Crystal; Space group; System; Method; Remark; ε(0/1-) − Ev [eV]
ordered Sr0.5Ca0.5P; P-62m; C dopant on a P site; ML-hybrid DFT (HSE06); further charges may be stable; 1.01
Cu2InBSe4; I-4; Mg dopant on an In site; ML-r²SCAN with HSE06 band edges; further charges may be stable; 0.04
ordered Cd0.5Zn0.5Te; P3m1; N dopant on a Te site; ML-r²SCAN+rVV10 with HSE06 band edges; further charges may be stable; 0.07
Sr4CrMoO8; C2/m; F dopant on an O site; ML-hybrid DFT (HSE06); further charges may be stable; 2.05
AgIn2AsSe2; I-4m2; missing Se atom; ML-hybrid DFT (HSE06); further charges may be stable; 0.65
Zn2Si; Fm-3m; Co dopant on a Zn site; ML-r²SCAN with HSE06 band edges; further charges may be stable; 0.35
NaLaGa4S8; Fddd; N dopant on a S site; ML-DD-RSH-CAM; further charges may be stable; 1.46
La3Au3Bi4; I-43d; Pb dopant on a Bi site; ML-hybrid DFT (HSE06); further charges may be stable; 0.01